These notes report only estimates from a machine-learned model of what the named methods would give, not calculations or measurements. Some random noise has been added.

The ML-estimated r2SCAN result for the relaxed interfacial work of separation of a layer of W(110) on a substrate of Ti-ended Mn5Si3-type Ti5Si3(0001) with 2.1e14 H atoms per square centimetre sandwiched between them (remark: not checked against measurements) is about 3.08 J/m².
Using ML-estimated r2SCAN, we find that the interface segregation energy (lowest-energy interface site minus semiconductor bulk site) for the Sr/Ge(001) interface with Ni at an interstitial site (remark: an idealized interface) is -1.1 eV.
Applied to B at an interstitial site in the first coordination shell of one F atom in an interstitial position in bixbyite Y2O3, ML-estimated HSE06 gives the binding energy (separated minus paired, all defects neutral) as about 4.4 eV.
Note that the ML-estimated r2SCAN interface segregation energy (referenced to the dopant inside the semiconductor, negative if the best interface site attracts it) for an extra C atom between lattice sites at an interface site in the Ca5Ge3/Si(110) stack (remark: an idealized interface) is -1.94 eV.
Applied to a vacancy whose nearest neighbours include two S and two Mg in Ge (Fd-3m), ML-estimated HSE06 gives the total binding energy (neutral cluster relative to all its separate neutral parts, positive if bound) as 6.1 eV.
Here the pair binding energy for one Sc atom in place of a host Zn atom paired with Sc at a site normally held by Zn at nearest-neighbour distance in zinc-blende ZnTe (remark: all defects neutral) is given by ML-estimated HSE06 as 1.0 eV.
